C₁₇H₁₄BrNO₄ (space group P1̄) by ML-hybrid DFT (HSE06) -> ε_inf 3.00